Estimates, from a fitted model

ML-estimated longitudinal velocity [km/s]:
Ba0.92Ni4Sb6.96Si5.04: 4.8
Co0.07LuNi0.93Sb: 4.5
MnInCuSe3: 3.8
Sn0.6Ge0.4: 4.0
K3Rb6Sb4Br21: 2.3
magnesium germanium phosphide (MgGeP2): 6.1
KSrP: 4.3
Tb2Pd2Sn: 3.9
Ga0.6Ag0.4CsTe2: 2.4
Lu6Ga2IrS14: 4.4
CdAgVS4: 3.6
Nb3Bi4Rh2: 3.8
GeMnTi: 6.0
Nb3Si7Fe7O3: 7.2
Mn0.3Ru0.7: 6.0
Mg2Sn0.0195Si0.3705Ga0.6Bi0.01: 5.5
Co4P8.97Sn3.03: 6.6
Te0.04Be0.96: 10
Sc2SnGe2 (P4/mbm): 4.8
Pd15Co2Se15: 4.1
MgZn0.7Cd0.3Si2P4: 6.8
Mg1.58Sb0.01Sn0.2Si0.79Zn0.42: 6.4
Ba0.92Pt4Sb5.87Sn6.13: 3.9
Yb2Si0.49Ge0.15Sn0.35Bi0.01: 3.3
Cs4MnH6: 2.5
Bi0.12K1.88O3: 3.9
Mn3Tl2: 3.2
YAsCu: 5.1
ZrWRu (P63/mmc): 5.2
AgLaSe2: 3.6
Mg2Ge0.7505In0.0395Sn0.2Sb0.01 (Fm-3m): 5.6
Cr2(FeSi)3: 7.5